ML estimates

MgSr5 [C2/m] was studied in ML-r2SCAN, where its elastic stiffness C33 equals 24 GPa.
Ti₂CoPtPd₂Ga₂ [P-4m2] was studied in ML-r2SCAN, where its elastic stiffness C33 equals 191 GPa.
Within ML-r2SCAN, BaPt₂Sn₂ [P2₁/m] is found to have an elastic stiffness C33 of 125 GPa.
Within ML-r2SCAN+rVV10, Ba₃Cu₂Mg₂As₄ [P-3m1] is found to have an elastic stiffness C33 of 97 GPa.
PdGeAl [R-3m] was studied in ML-r2SCAN, where its elastic stiffness C33 equals 172 GPa.
Within ML-r2SCAN, Li₂MgHfO₄ [I-4m2] is found to have an elastic stiffness C33 of 175 GPa.
Within ML-r2SCAN+rVV10, Lu₂MnO₃(CN₂) [P-6m2] is found to have an elastic stiffness C33 of 223 GPa.
BeMg₂F₆ [P2₁/c] was studied in ML-r2SCAN, where its elastic stiffness C33 equals 112 GPa.
LaCo4SbPd2Pt [Cmmm] was studied in ML-r2SCAN, where its elastic stiffness C33 equals 217 GPa.
Within ML-r2SCAN, CeAl₂Si₂ [I4/mmm] is found to have an elastic stiffness C33 of 133 GPa.
Ce₂Fe₂Sn₂C [C2/m] was studied in ML-r2SCAN, where its elastic stiffness C33 equals 113 GPa.
La₂YZnGe₃ [I4₁/amd] was studied in ML-r2SCAN, where its elastic stiffness C33 equals 139 GPa.
Within ML-r2SCAN, Cr₅Ga₆S₂ [Immm] is found to have an elastic stiffness C33 of 135 GPa.
Ge₂VNi₄As₄ [P4₂/mmc] was studied in ML-r2SCAN, where its elastic stiffness C33 equals 226 GPa.
BaRh2SbP [I4/mmm] was studied in ML-r2SCAN, where its elastic stiffness C33 equals 94 GPa.
Within ML-r2SCAN, Sc₄NiPt₂ [R-3m] is found to have an elastic stiffness C33 of 162 GPa.
Mg₆Pd [Cmcm] was studied in ML-r2SCAN, where its elastic stiffness C33 equals 84 GPa.
Within ML-r2SCAN, Mo2GaSi [Amm2] is found to have an elastic stiffness C33 of 376 GPa.
SnTiMoO₆ [P4₂nm] was studied in ML-r2SCAN+U and HSE06, where its elastic stiffness C33 equals 430 GPa.
CaCu2F8 [I422] was studied in ML-r2SCAN, where its elastic stiffness C33 equals 84 GPa.
Within ML-r2SCAN, SrThAl₂Tc₂Rh [Pmmm] is found to have an elastic stiffness C33 of 114 GPa.
NaSr₂La₁₀Si₆Ge₃ [C2/m] was studied in ML-r2SCAN, where its elastic stiffness C33 equals 78 GPa.
Within ML-r2SCAN+U, Sr3Co2O6 [Ccce] is found to have an elastic stiffness C33 of 208 GPa.
Sr₃YZn₈ [R3m] was studied in ML-r2SCAN, where its elastic stiffness C33 equals 87 GPa.
InNb6S8 [P-6] was studied in ML-r2SCAN, where its elastic stiffness C33 equals 231 GPa.
ScLuO₃ [Pnma] was studied in ML-r2SCAN, where its elastic stiffness C33 equals 286 GPa.
Within ML-r2SCAN+rVV10, NbSn₃ [P2₁/m] is found to have an elastic stiffness C33 of 130 GPa.
NiPd₅Al₂ [Pbam] was studied in ML-r2SCAN, where its elastic stiffness C33 equals 230 GPa.
Sr₄P₂Se [I-42d] was studied in ML-r2SCAN+rVV10, where its elastic stiffness C33 equals 90 GPa.
Within ML-r2SCAN+U, ordered Na₀.₅Li₀.₅MnSi₂O₆ [C2/m] is found to have an elastic stiffness C33 of 105 GPa.
Within ML-r2SCAN+U, ZnPtCr₂O₆ [R3] is found to have an elastic stiffness C33 of 285 GPa.
Within ML-r2SCAN, BaNi2SbAs [P4/nmm] is found to have an elastic stiffness C33 of 119 GPa.